In the case of As2BeF12, the room-temperature ML-estimated point of fusion is 294 K.
In the case of BiIn2Te4 [P4/nnc], the room-temperature ML-estimated total thermal conductivity is 0.367 W/(m K).
In the case of Kr0.97Al0.03, the room-temperature ML-estimated average volume per atom is 42 Å³.
In the case of Ga2H12C3S7N2, the room-temperature ML-estimated fundamental band gap is 2.7 eV.